At the ML-DFT-r2SCAN level, Ba2Pt6SiB (R-3m) shows a highest plasma frequency of 3.39 eV.
According to ML-r2SCAN+rVV10, La4Pu3ScSe8 (R-3m) has a highest plasma frequency of 2.47 eV.
At the ML-DFT-r2SCAN level, TiMg11Cu (C2/m) shows a highest plasma frequency of 3.97 eV.
According to ML-DFT-r2SCAN, AlGa4Cu18Ge3Ru6 (R-3m) has a highest plasma frequency of 4.10 eV.
At the ML-DFT-r2SCAN level, Sc8Ru2Pd (Imm2) shows a highest plasma frequency of 2.34 eV.
According to ML-DFT-r2SCAN, SrZn5Ga4Au4 (P42/nmc) has a highest plasma frequency of 5.96 eV.
According to ML-DFT-r2SCAN, Ca2NiCr2 (C2/m) has a highest plasma frequency of 2.63 eV.
At the ML-DFT-r2SCAN level, TaIr2Al8 (Immm) shows a highest plasma frequency of 4.57 eV.
At the ML-DFT-r2SCAN level, Nb4Ru4Pt (I4/mmm) shows a highest plasma frequency of 4.28 eV.
According to ML-DFT-r2SCAN, SrVAl (P4/nmm) has a highest plasma frequency of 2.52 eV.
According to ML-DFT-r2SCAN, HfNi5As (P4/mmm) has a highest plasma frequency of 2.58 eV.
At the ML-DFT-r2SCAN level, Ti3V2Mo3C8 (P63/mmc) shows a highest plasma frequency of 2.61 eV.
At the ML-DFT-r2SCAN level, SrTiPd (P4/nmm) shows a highest plasma frequency of 3.68 eV.
According to ML-DFT-r2SCAN, LaPtRhSi2 (P4/nmm) has a highest plasma frequency of 4.43 eV.
At the ML-DFT-r2SCAN level, TcIr3 (P63/mmc) shows a highest plasma frequency of 6.83 eV.
At the ML-r2SCAN+U+rVV10 level, CaPt2F11 (Ibam) shows a highest plasma frequency of 0.68 eV.
According to ML-DFT-r2SCAN, Mg5Hf6 (Immm) has a highest plasma frequency of 3.09 eV.
At the ML-DFT-r2SCAN level, ScFeAl (Imma) shows a highest plasma frequency of 4.26 eV.
At the ML-DFT-r2SCAN level, SiRuRh2 (I-4m2) shows a highest plasma frequency of 4.63 eV.
According to ML-DFT-r2SCAN, LaTiSn3 (P63/mmc) has a highest plasma frequency of 2.52 eV.
According to ML-DFT-r2SCAN, ZnFeCoRuC (P21/m) has a highest plasma frequency of 2.53 eV.
At the ML-DFT-r2SCAN level, La2AgAl4Sn2 (I4/mmm) shows a highest plasma frequency of 4.64 eV.
At the ML-DFT-r2SCAN level, Rh5ScGe4 (P4/mmm) shows a highest plasma frequency of 5.11 eV.
At the ML-r2SCAN+rVV10 level, Ti3Se3S (Cm) shows a highest plasma frequency of 2.36 eV.